Estimates for ideal, clean interfaces

When titanium nitride (110) with a magnesium (0001) overlayer is calculated with ML-r²SCAN+rVV10 (remark: this method has passed no lab check, and failed one on pairs that react), the work of separation is 2.15 J/m².
When the CZTS (001)/holmium nitride (100) interface is calculated with ML-r²SCAN+rVV10, the work of separation is 1.26 J/m².
When Pa-3 FeS2(100) on P-43m Cu3TaS4(100) is calculated with ML-r²SCAN+rVV10, the work of separation is 0.98 J/m².
We ran ML-r²SCAN+rVV10 on the titanium trialuminide (001)/bismuth iridate (100) interface and found that its work of separation is 3.12 J/m².
When the AuZn (100)/tantalum diantimonide (20-1) interface is calculated with ML-r²SCAN+rVV10, the work of separation is 1.63 J/m².
When P63/mcm Y5Si3(0001) on P6222 NbSi2(0001) is calculated with ML-r²SCAN+rVV10, the work of separation is 2.75 J/m².
We ran ML-r²SCAN+rVV10 on Be(0001) on MgB-ended MgB2(10−14) (aluminium diboride structure) (remark: this method has passed no lab check, and failed one on pairs that react) and found that its work of separation is 2.41 J/m².
When the Ti3InN (100)/potassium telluride (111) interface is calculated with ML-r²SCAN+rVV10 (remark: this method failed a lab check: work of separation), the work of separation is 0.42 J/m².
When the platinum (100)/Gd2BiO2 (101) interface is calculated with ML-r²SCAN+rVV10, the work of separation is 2.73 J/m².
We ran ML-r²SCAN+rVV10 on Pm-3m FeRh(100) on P42/mnm TaO2(110) and found that its work of separation is 2.55 J/m².
We ran ML-r²SCAN+rVV10 on the MgPdF6 (01-12)/rhombohedral gallium oxide (01-12) interface and found that its work of separation is 0.79 J/m².
When the Sr3P2O8 (0001)/rubidium oxide (111) interface is calculated with ML-r²SCAN+rVV10, the work of separation is 0.65 J/m².
We ran ML-r²SCAN+rVV10 on the yttrium dihydride (111)/Hf3Al3C5 (0001) interface and found that its work of separation is 1.73 J/m².
We ran ML-r²SCAN+rVV10 on the Cu3Al (100)/zinc tungstate (010) interface (remark: this method failed a lab check: work of separation) and found that its work of separation is 1.16 J/m².
We ran ML-r²SCAN+rVV10 on magnesium silicon nitride (100) with a nickel (111) overlayer (remark: this method failed its lab check) and found that its work of separation is 2.39 J/m².
When Fm-3m PbF2(110) on I4/mmm Bi2O2Te(103) is calculated with ML-r²SCAN+rVV10, the work of separation is 0.42 J/m².
When the iridium monosilicide (101)/ScNi2 (111) interface is calculated with ML-r²SCAN+rVV10, the work of separation is 4.03 J/m².
When Im-3m W(100) on I-42d CuPN2(110) is calculated with ML-r²SCAN+rVV10 (remark: this method failed a lab check: work of separation), the work of separation is 4.23 J/m².
We ran ML-r²SCAN+rVV10 on P63/mmc Be(0001) on Fd-3m YPt2(111) and found that its work of separation is 3.73 J/m².
When P63/mmc Hf3Al3C5(0001) on Cmcm Pd3Te2(021) is calculated with ML-r²SCAN+rVV10, the work of separation is 2.82 J/m².
When N-terminated Ti3AlN (001) with a strontium (111) overlayer is calculated with ML-r²SCAN+rVV10 (remark: this method has passed no lab check, and failed one on pairs that react), the work of separation is 1.27 J/m².
When the Ti3AlN (111)/hexagonal niobium nitride (10-11) interface is calculated with ML-r²SCAN+rVV10, the work of separation is 3.89 J/m².
We ran ML-r²SCAN+rVV10 on the boron arsenate (100)/calcium cyanamide (01-12) interface and found that its work of separation is 0.48 J/m².
When the scandium fluoride (100)/barium peroxide (001) interface is calculated with ML-r²SCAN+rVV10, the work of separation is 0.36 J/m².